# A fitted model's guesses for known or invented materials (not calculations)

[ML-r2SCAN] AgCuPdMg3Y3 (P-6): Young's modulus (Y) = 57 GPa
[ML-r2SCAN] PbPd4Ga3 (R3): Young's modulus (Y) = 102 GPa